Estimates, from a fitted model

For each compound: ML-estimated shear modulus μ [gigapascals]; ML-estimated thermal conductivity [W m⁻¹ K⁻¹]
Cr2NiC | 101 10.4
Fe2MnAu | 64 25.9
tetragonal Ho2CuO4 (I4/mmm) | 69 6.4
Gd4Si3Ru3 | 46.6 8.8
KCaGaN2 | 49.1 4.66
cubic Fe0.282Ga0.658O (Fm-3m) | 67 5.9
Ta1.9Nb0.1N3 | 152 11.9
cubic CuCdInS3 (F-43m) | 21.8 2.27
Mn3S2O8 | 31.0 2.56
GdNi4Mn | 58 21.8
Co5Ge2 | 66 14.4
MoAsH3O7 | 17.4 2.18
Hf2N | 106 24.9
C0.48Cr0.32Co6.32Gd0.88 | 67 9.0
Fe4C | 66 13.5
Eu6SnO11 | 62 3.28
Ti0.06Zr0.94 | 35.8 16.9
Gd2Co2NiO7 | 73 3.73
Nb6AlSiC4 | 130 14.9
ZnAl2Se2S2 | 28.8 2.92
monoclinic Al2Ti2O7 (C2/m) | 77 4.71
KInHgSe3 | 11.6 0.60
Fe2.91Ru0.09Ge | 62 13.2
Ca2.99Mg0.01Al0.03In1.97Si3O12 | 77 4.62